Estimated by a model fitted to DFT

With surrogate r2SCAN, we obtain for diffusion of the Sr_Ge-V_Ge complex in GeO2 (space group P42/mnm) (rutile, 6- charge state) a migration barrier of 2.68 eV. Calculations on diffusion of interstitial P in SiC (space group F-43m) (3C, 1+ charge state) with surrogate HSE06 yield a migration barrier of 1.96 eV. With surrogate HSE06, we obtain for diffusion of the Ge_Sn-V_Sn complex in SnO2 (space group P42/mnm) (rutile, 4- charge state) a migration barrier of 2.39 eV. With surrogate HSE06, we obtain for diffusion of interstitial Mn in MgO (neutral charge state) a migration barrier of 0.2 eV. With ML-r2SCAN, we obtain for diffusion of interstitial As in TiO2 (space group I41/amd) (anatase, 3+ charge state) a migration barrier of 1.52 eV. With surrogate r2SCAN, we obtain for diffusion of interstitial H in In2O3 (space group Ia-3) (bixbyite, 1+ charge state) a migration barrier of 0.93 eV. With estimated r2SCAN, we obtain for diffusion of interstitial Sb in LaAlO3 (space group R-3c) (rhombohedral, 1- charge state) a migration barrier of 0.98 eV. Calculations on diffusion of the Ca_C-V_C complex in C (space group Fd-3m) (diamond-cubic, 2+ charge state) with ML-estimated HSE06 yield a migration barrier of 8.22 eV. Calculations on B migration by the interstitial mechanism in CaF2 (space group Fm-3m) (fluorite-type, charge +1) with surrogate r2SCAN yield a migration barrier of 0.96 eV. Calculations on diffusion of interstitial B in WSe2 (space group P63/mmc) (bulk 2H, 1+ charge state) with estimated r2SCAN yield a migration barrier of 1.13 eV. Calculations on diffusion of interstitial Cr in BN (space group P63/mmc) (hexagonal, 2+ charge state) with surrogate r2SCAN yield a migration barrier of 0.44 eV. Calculations on diffusion of interstitial Mo in AlN (4+ charge state) with ML-estimated r2SCAN yield a migration barrier of 2.12 eV. Calculations on diffusion of the Cd_Ir-V_Ir complex in Ir with ML-predicted r2SCAN yield a migration barrier of 2.51 eV. With estimated r2SCAN, we obtain for diffusion of the Be_Rh-V_Rh complex in Rh a migration barrier of 1.3 eV. With ML-HSE06, we obtain for diffusion of interstitial Bi in Si3N4 (space group P63/m) (β-phase, 1- charge state) a migration barrier of 0.25 eV. With estimated r2SCAN, we obtain for diffusion of the S_F-V_F complex in YF3 (space group Pnma) (orthorhombic, neutral charge state) a migration barrier of 1.2 eV.